Machine-learning estimates, not calculations

- wurtzite ZnO in P63mc, C on O's site next to K on Zn's site: estimated HSE06 (remark: shallow levels aren't counted) E(+1/0) - E$_{VBM}$ 1.6 eV
- α-alumina, beryllium substitutional on aluminum paired with a copper interstitial: ML-HSE06 binding energy for E$_F$ at the CBM (energy cost of separating the pair) 0.29 eV
- monoclinic HfO2 in P21/c, Ag on Hf's site next to S on O's site: ML-estimated HSE06 binding energy for E$_F$ at the CBM (energy cost of separating the pair) 0.99 eV
- zinc-blende aluminum arsenide in F$\bar{4}$3m, No. 216, carbon substitutional on arsenic paired with a lithium substitutional on aluminum: surrogate HSE06 binding energy for E$_F$ at the CBM (energy cost of separating the pair) -0.94 eV